1. NdTaO₄(0 0 1) slab (I4̄, tetragonal): ML-r2SCAN meta-GGA surface energy γ 0.9 J m-2
2. ScGe₃(112̄0) slab (R3̄m, rhombohedral): ML-r2SCAN meta-GGA surface energy γ 0.8 J m-2
3. Ta6AlBi (F4132), (111) surface: ML-r2SCAN meta-GGA surface energy γ 1.8 J m-2
4. Ba2PdGe (P21/m), (101) surface: ML-GGA-PBEsol surface energy γ 0.5 J m-2
5. Hf5Sn7O24 (C2), (100) surface: ML-r2SCAN meta-GGA surface energy γ 1.5 J m-2
6. Al₂Te₂S(1 1 1) slab (Pmmn, orthorhombic): ML-r2SCAN meta-GGA surface energy γ 0.3 J m-2
7. Sc₇Ti₂₂ZrW₃Hf₃₃(0 1 0) slab (Cm, monoclinic): ML-r2SCAN meta-GGA surface energy γ 1.9 J m-2
8. KNiAlH₆(1 0 0) slab (Imma, orthorhombic): ML-r2SCAN meta-GGA surface energy γ 0.3 J m-2